Output of a DFT surrogate for possibly hypothetical materials

* Y6Ir2Bi intermetallic (Immm): ML-r²SCAN formation energy per atom -0.7 eV atom⁻¹
* a-Si0.88Y0.12O1.248N0.461: an ML model of a learned potential density (d) 2.8 g/cm3
* a-Zr41Si3O4H52 (mass density 1.916 g cm⁻³): ML-r²SCAN (remark: a learned potential made the glass) zero-frequency dielectric constant 16
* MgMnZr2O6 (R3): ML-r2SCAN+U and HSE06 optical permittivity ε_opt 4.0
* amorphous Si83La9Rh8 oxynitride with 9% N: ML-r²SCAN (remark: a learned potential made the glass) estimated bandgap with tail states 3.2 eV
* Ba5Sb2O10 (Cc): ML-r²SCAN me* 0.5 m_e
* CaNi2Si (Pmmn): ML-r2SCAN, quasi-harmonic to first order mean linear thermal expansion coefficient at 300 K from r2SCAN 11 ×10⁻⁶ K⁻¹
* a-(HfO2)0.581(CaO)0.344(B2O3)0.043(P2O5)0.032: ML-r2SCAN with HSE06's shift (remark: a learned potential made the glass; this method failed a lab check) estimated optical band gap Eg from the Tauc plot 5.7 eV
* LaPdIn4 intermetallic (Cmcm): ML-r²SCAN plasma frequency ωp 4.1 eV
* paratellurite-structured TeO2(100)–Cr(110) interface: ML-r2SCAN+rVV10 with HSE06 band edges Ec − EF at the interface 1.8 eV
* Ba2YInS5 (Cmc21), (100) surface, from the bulk band edges: ML-r2SCAN+rVV10 valence band maximum below the vacuum level 5.2 eV
* C8F5LiO4 (P21/c): ML-r2SCAN+rVV10 valence-band hole effective mass 9 m_e
* Sc5Al3Si3Ru3 (Pmmm): ML-r²SCAN estimated Eg 0.0 eV
* monolayer SnO supported on Ta(111): ML-r2SCAN+rVV10 unrelaxed separation energy per unit area 2.3 J m⁻²
* TiRb3O6 (P6322), Ti and Rb on each other's sites, charge: 0: ML-r²SCAN antisite pair formation energy (nearby sites) 3.7 eV
* Cs3InO3 (cesium indium oxide) (Cmmm): ML-r²SCAN (remark: without LO-TO splitting) top zone-centre optical mode 559 cm⁻¹